# Output of a DFT surrogate for known or invented materials (not first-principles results)

- CaY2ZnGa2O8 (P-1): ML-r2SCAN ionic contribution to the dielectric constant 10
- Na$_3$Re$_2$Ag$_3$Br$_4$Cl$_{12}$ (P$\bar{3}$m1): ML-r²SCAN+rVV10 magnetization 0.07 T